Within ML-r²SCAN+rVV10, bilayer SbS2 in the 1T phase (remark: this method failed a lab check) is found to have an energy per unit area required to separate the layers of 0.318 J m-2.

glassy CaO-P2O5-SiO2 (molar ratio 53.8:25:21.2) was studied in ML-r²SCAN+rVV10 (remark: a learned potential made the glass), where its ΔEf equals -2.97 eV per atom.

LaMg on a HfO2 substrate was studied in ML-DFT (r2SCAN) (remark: a learned potential made the glass; this method failed a lab check), where its Φm,eff equals 3.27 eV.

CuCrTiS4 (Imma, #74) was studied in ML-DFT (r2SCAN), where its enthalpy of formation equals -1.14 eV per atom.

Within ML-r²SCAN+rVV10, glassy Te54S25Nb14Ag7 (remark: a learned potential made the glass) is found to have a mass per unit volume of 5.28 g/cm^3.

WNi3 on a HfO2 substrate was studied in ML-DFT (r2SCAN) (remark: a learned potential made the glass), where its W_sep (unrelaxed) equals 2.03 J m-2.

Within ML-r²SCAN+rVV10 with HSE06 band edges, CaB2O4(001) deposited on InGaSb2(112) [zincblende (110)] is found to have a barrier height for holes going from the film to the substrate of -3.61 eV.

Within ML-DFT (r2SCAN), Sb3AsSe6 (P21) is found to have a directionally averaged lattice thermal conductivity κl at 300 K for a monoisotopic composition (Peierls–Boltzmann equation, r2SCAN) of 0.60 W/(m K).

Cr2RhPt (I-4m2, #119) was studied in ML-DFT (r2SCAN), where its estimated band gap equals 0.00 eV.

Ag3Fe5S9 (C2/c, #15) was studied in ML-r²SCAN+U, where its shear elastic modulus equals 13.3 GPa.

BaSr2Ca6Mg3O12 (C2, #5) was studied in ML-r²SCANh, where its electronic dielectric constant equals 3.43.

Within ML-DFT (r2SCAN), Hf2FePdSb2 (C2/m) is found to have an electronic dielectric constant of 19.9.